Crystal  Space group  Theory  Predicted band gap with spin-orbit coupling [eV]
LaAgSi2  Cmcm, No. 63  ML-r2SCAN  0.0
HgBeS2  Pmc21  ML-r2SCAN+rVV10  1.5
In7GaSb8  F-43m, No. 216  ML-GW (G₀W₀@r2SCAN)  0.2
Tl3PbCa2F9  P42mc, No. 105  ML-HSE06  4.5